Task: estimate the ML-r²SCAN+rVV10 result for amorphous Ta37Ti30Nb24Si9 oxide (remark: a learned potential made the glass).
Answer: density 5.34 g/cm³

Task: estimate the ML-DFT (r2SCAN) result for Hf₇₀W₂₀Zr₁₀ amorphous alloy (at.%) (remark: a learned potential made the glass).
Answer: density 13.67 g/cm³

Q: What does ML-r²SCAN+rVV10 give for amorphous As34Sb17Te39Se10 (remark: a learned potential made the glass)?
A: The density is 5.43 g/cm³.

Q: What does ML-r²SCAN+rVV10 give for amorphous Si96Ge4 oxynitride with 95% N (remark: a learned potential made the glass)?
A: The density is 3.11 g/cm³.

Q: What does ML-r²SCAN+rVV10 give for amorphous Ti62Ta21Al17 oxide (remark: a learned potential made the glass)?
A: The density is 4.88 g/cm³.

Q: What does ML-r²SCAN+rVV10 give for a-(Sc₂O₃)₀.₃₅₁(ZrO₂)₀.₆₄₉ (remark: a learned potential made the glass)?
A: The density is 4.74 g/cm³.

Task: estimate the ML-r²SCAN+rVV10 result for a-Ag₉Sb₂₇Te₂₄Se₄₀ (at.%) (remark: a learned potential made the glass).
Answer: density 5.73 g/cm³

Q: What does ML-r²SCAN+rVV10 give for a-(MgO)₀.₇₇(In₂O₃)₀.₀₇(ZnO)₀.₁₀₇(HfO₂)₀.₀₅₃ (remark: a learned potential made the glass)?
A: The density is 4.40 g/cm³.

Task: estimate the ML-r²SCAN+rVV10 result for amorphous Ge21In37Te42 (remark: a learned potential made the glass).
Answer: density 5.89 g/cm³

Q: What does ML-r²SCAN+rVV10 give for a-Al₃₆Ge₂₁As₂₃P₂₀ (at.%) (remark: a learned potential made the glass)?
A: The density is 4.23 g/cm³.

Task: estimate the ML-r²SCAN+rVV10 result for amorphous Te23Si5Se72 (remark: a learned potential made the glass).
Answer: density 4.55 g/cm³

Task: estimate the ML-r²SCAN+rVV10 result for a-(GeO₂)₀.₇₇₈(Nb₂O₅)₀.₁₁₁(HfO₂)₀.₁₁₁ (remark: a learned potential made the glass).
Answer: density 4.24 g/cm³

Q: What does ML-r²SCAN+rVV10 give for a-(Al₂O₃)₀.₄₂₉(ZrO₂)₀.₂₅₇(HfO₂)₀.₂(SiO₂)₀.₁₁₄ (remark: a learned potential made the glass)?
A: The density is 4.66 g/cm³.

Q: What does ML-r²SCAN+rVV10 give for amorphous Ge39As23Te31Se7 (remark: a learned potential made the glass)?
A: The density is 5.22 g/cm³.

Task: estimate the ML-r²SCAN+rVV10 result for a-(HfO₂)₀.₄₃₁(Ta₂O₅)₀.₁₉₈(ZrO₂)₀.₃₇₁ (remark: a learned potential made the glass).
Answer: density 7.76 g/cm³

Q: What does ML-r²SCAN+rVV10 give for a-Sc₈₂S₁₈ (at.%) (remark: a learned potential made the glass)?
A: The density is 3.23 g/cm³.